Properties predicted by machine learning for real and hypothetical materials.

We ran ML-r²SCAN on Os and Si on each other's sites in Os2Si (space group Pnma) (charge: 0) and found that its energy to exchange two nearby atoms is 2.04 eV. When Ge and Ru on each other's sites in La3RuGe (space group Pm) (charge: 0) is calculated with ML-r²SCAN, the energy to exchange two nearby atoms is 0.61 eV. We ran ML-r²SCAN on Ga and Sc on each other's sites in ScGa3O6 (space group Cm) (charge: 0) and found that its energy to exchange two nearby atoms is 0.05 eV. When Mo and Sc on each other's sites in Sc7Co6MoN11 (space group Cmmm) (charge: 0) is calculated with ML-r²SCAN, the energy to exchange two nearby atoms is 1.03 eV. We ran ML-r²SCAN on Pd and Ba on each other's sites in BaSc2PdPb12O23 (space group C2) (charge: 0) and found that its energy to exchange two nearby atoms is 2.93 eV. We ran ML-r²SCAN on the iodine–vanadium anti-site defect pair in vanadium iodide (V<sub>3</sub>I) (space group Cmcm, No. 63) (charge: 0) and found that its energy to exchange two nearby atoms is 3.60 eV. We ran ML-r²SCAN on the Ir–Al exchange defect in zinc aluminum iridium oxide (ZnAlIrO<sub>4</sub>) (space group C2/m, No. 12) (charge: 0) and found that its energy to exchange two nearby atoms is 0.53 eV. When Sr and Zr on each other's sites in SrZr(PO4)2 (space group C2/m) (charge: 0) is calculated with ML-r²SCAN, the energy to exchange two nearby atoms is 3.17 eV. We ran ML-r²SCAN on the S–C exchange defect in C<sub>16</sub>H<sub>12</sub>N<sub>2</sub>S<sub>4</sub> (space group P-1, No. 2) (charge: 0) and found that its energy to exchange two nearby atoms is 1.20 eV. When Si and Cr on each other's sites in Cr2SiS2 (space group C2/m) (charge: 0) is calculated with ML-r²SCAN+rVV10, the energy to exchange two nearby atoms is 2.58 eV. We ran ML-r²SCAN on the Li–Cu exchange defect in lithium copper telluride (Li<sub>4</sub>Cu<sub>2</sub>Te<sub>3</sub>) (space group P-3m1, No. 164) (charge: 0) and found that its energy to exchange two nearby atoms is 0.19 eV. We ran ML-r²SCAN on the Al–Au exchange defect in gold aluminum nitride (Au<sub>2</sub>AlN<sub>3</sub>) (space group Cmc2<sub>1</sub>, No. 36) (charge: 0) and found that its energy to exchange two nearby atoms is 2.41 eV. When the Pt–Mn exchange defect in MnPt<sub>2</sub>Zn<sub>8</sub> intermetallic (space group Immm, No. 71) (charge: 0) is calculated with ML-r²SCAN, the energy to exchange two nearby atoms is 0.17 eV. We ran ML-r²SCAN on the Al–Sn exchange defect in LaAlSn intermetallic (space group I4<sub>1</sub>md, No. 109) (charge: 0) and found that its energy to exchange two nearby atoms is 0.33 eV. When the Al–Hf exchange defect in Y<sub>3</sub>HfAl<sub>18</sub> intermetallic (space group P4/mmm, No. 123) (charge: 0) is calculated with ML-r²SCAN, the energy to exchange two nearby atoms is 1.60 eV. We ran ML-r²SCAN on the Mg–Co exchange defect in magnesium cobalt phosphide (MgCo<sub>2</sub>P<sub>2</sub>) (space group I4/mmm, No. 139) (charge: 0) and found that its energy to exchange two nearby atoms is 2.89 eV. We ran ML-r²SCAN on Ni and Ti on each other's sites in NiTi3S6 (space group P-31c) (charge: 0) and found that its energy to exchange two nearby atoms is 0.89 eV. We ran ML-r²SCAN on the Sn–Nb exchange defect in niobium tin carbide (Nb<sub>3</sub>Sn<sub>2</sub>C) (space group P4<sub>1</sub>32, No. 213) (charge: 0) and found that its energy to exchange two nearby atoms is 3.14 eV. We ran ML-r²SCAN+rVV10 on Cd and Te on each other's sites in Cd4TeS3 (space group P3m1) (charge: 0) and found that its energy to exchange two nearby atoms is 2.64 eV. When the As–Se exchange defect in diarsenic triselenide (As<sub>2</sub>Se<sub>3</sub>) (space group P2<sub>1</sub>/c, No. 14) (charge: 0) is calculated with ML-r²SCAN+rVV10, the energy to exchange two nearby atoms is 1.30 eV. We ran ML-r²SCAN on the Te–Pd exchange defect in lithium palladium telluride (Li<sub>23</sub>PdTe<sub>12</sub>) (space group P-4m2, No. 115) (charge: 0) and found that its energy to exchange two nearby atoms is 2.02 eV. We ran ML-r²SCAN on the Te–Ac exchange defect in actinium tin telluride (Ac<sub>2</sub>SnTe) (space group I4<sub>1</sub>/amd, No. 141) (charge: 0) and found that its energy to exchange two nearby atoms is 6.22 eV. When Cu and La on each other's sites in CuLaPtGe2 (space group C2/m) (charge: 0) is calculated with ML-r²SCAN, the energy to exchange two nearby atoms is 3.36 eV. We ran ML-r²SCAN on Mn and Zn on each other's sites in Zn3MnS4 (space group P-4m2) (charge: 0) and found that its energy to exchange two nearby atoms is 0.23 eV.